Predictions of a model fitted to DFT (not first-principles results):

ML-r2SCAN+rVV10 run on Rb2NaLiO2 [Ibam] finished: hole density of states mass = 6.3 m_e
ML-DFT (r2SCAN) run on Nb5YCs2O15 [P4/mbm] finished: hole density of states mass = 5.7 m_e
ML-DFT (r2SCAN) run on CrK3O4Cl [P4/nmm] finished: hole density of states mass = 10.6 m_e
ML-r2SCAN+rVV10 run on ordered BaTe0.5Se0.5 [P4/mmm] finished: hole density of states mass = 1.43 m_e
ML-r2SCAN+rVV10 run on AuSrSbTe3 [P2_1/m] finished: hole density of states mass = 2.24 m_e
ML-DFT (r2SCAN) run on SrTeF6 [C2] finished: hole density of states mass = 5.9 m_e
ML-r2SCAN+rVV10 run on TaCsFr2Te4 [P4_122] finished: hole density of states mass = 1.82 m_e
ML-DFT (r2SCAN) run on AgTa3LuSmO11 [C2] finished: hole density of states mass = 8.4 m_e
ML-DFT (r2SCAN) run on Al6Sc2ZrCaO15 [Pc] finished: hole density of states mass = 5.6 m_e
ML-DFT (r2SCAN) run on Al2LaNaCs2F12 [P2_1/c] finished: hole density of states mass = 21.1 m_e
ML-r2SCAN+rVV10 run on ordered Hf0.5Ti0.5AgIBr4 [P2_1] finished: hole density of states mass = 3.01 m_e
ML-DFT (r2SCAN) run on Rb2MgPo2Te2Pb [P-1] finished: hole density of states mass = 1.73 m_e
ML-r2SCAN+U run on NpThNa2Br8 [P-1] finished: hole density of states mass = 8.1 m_e
ML-r2SCAN+rVV10 run on Pd2CsTe3 [R-3m] finished: hole density of states mass = 2.49 m_e
ML-DFT (r2SCAN) run on Gd2VO8P [I-4m2] finished: hole density of states mass = 6.0 m_e
ML-r2SCAN+rVV10 run on SnCs2Br5F [I4mm] finished: hole density of states mass = 3.17 m_e
ML-r2SCAN+U run on Cr2CaBaBF13 [P2_1/m] finished: hole density of states mass = 22.3 m_e
ML-r2SCAN+rVV10 run on CdBaPH [P4/nmm] finished: hole density of states mass = 1.35 m_e
ML-r2SCAN+U run on HgZnCu2F8 [Cmmm] finished: hole density of states mass = 11.1 m_e
ML-r2SCAN+rVV10 run on Pb4TeCl6 [Imm2] finished: hole density of states mass = 2.49 m_e
ML-r2SCAN+rVV10 run on ScCdKBr6 [P4/mbm] finished: hole density of states mass = 7.2 m_e
ML-r2SCAN+rVV10 run on C26H34Cl2N6O4 [P-1] finished: hole density of states mass = 9.0 m_e
ML-r2SCAN+rVV10 run on RbYMnTe3 [Cmcm] finished: hole density of states mass = 2.11 m_e
ML-DFT (r2SCAN) run on Ti3Mg2LuS8 [R-3m] finished: hole density of states mass = 6.6 m_e
ML-r2SCAN+U run on K4CaScNi4O9 [Aea2] finished: hole density of states mass = 5.3 m_e
ML-r2SCAN+rVV10 run on RbBaAlTe4 [P312] finished: hole density of states mass = 1.86 m_e
ML-r2SCAN+rVV10 run on CeMg2Cl8 [C2/m] finished: hole density of states mass = 5.8 m_e
ML-DFT (r2SCAN) run on Ti3GaKO8 [P2/m] finished: hole density of states mass = 10.6 m_e
ML-DFT (r2SCAN) run on CsSmSe2 [P63/mmc] finished: hole density of states mass = 1.91 m_e
ML-r2SCAN+rVV10 run on CaBa2Br6 [P4_2/mnm] finished: hole density of states mass = 3.57 m_e
ML-r2SCAN+rVV10 run on PaAl3Ag2Te7Au2 [P-1] finished: hole density of states mass = 4.0 m_e
ML-r2SCAN+rVV10 run on ZrAg2F6 [P-3m1] finished: hole density of states mass = 20.9 m_e